ML estimates for known or invented materials.

[ML-hybrid DFT (HSE06)] MoO8WZn2 in Cm, No. 8: estimated band gap = 3.81 eV
[ML-r2SCAN+rVV10] Al2CrInS6 in C2/c, No. 15, T = 300 K: isotopically pure lattice thermal conductivity = 4.0 W/(m K)